Estimated by a model fitted to DFT

NbRh3(100) grown on NbAs(103) by surrogate r2SCAN+rVV10 → work of separation 3.44 J/m²
Fm-3m VN(100) on I-42d AgInSe2(110) by surrogate r2SCAN+rVV10 (remark: this method failed a lab check: work of separation) → work of separation 0.78 J/m²
Ba2ZnAs2(010) grown on RuSi(100) by surrogate r2SCAN+rVV10 → work of separation 1.89 J/m²
Pd2Si(10-10) grown on Y3Ge5(010) by surrogate r2SCAN+rVV10 → work of separation 2.44 J/m²
NiAl(110) on a β-NaFeO2-type LiGaO2(100) substrate by surrogate r2SCAN+rVV10 (remark: this method failed a lab check: a work of adhesion's change between two substrates) → work of separation 1.89 J/m²
ZnTe(110) grown on BeO(10-10) by surrogate r2SCAN+rVV10 → work of separation 0.46 J/m²
Fd-3m NdPt2(110) on Pm-3m TbMg(110) by surrogate r2SCAN+rVV10 → work of separation 2.91 J/m²
Im-3m Mo(100) on P63/m LaBr3(11-20) by surrogate r2SCAN+rVV10 (remark: this method failed a lab check: work of separation) → work of separation 0.89 J/m²